Estimated by a model fitted to DFT

| crystal | method | remark | ideal work of separation (W_sep) [J m-2] |
|---|---|---|---|
| cubic TiIr3(110)/hexagonal TlInS2(10-12) interface | ML-predicted r2SCAN+rVV10 | this method failed a lab check: work of separation | 2.55 |
| orthorhombic InPO4(011)/tetragonal SrWO4(001) interface | ML-predicted r2SCAN+rVV10 | - | 1.22 |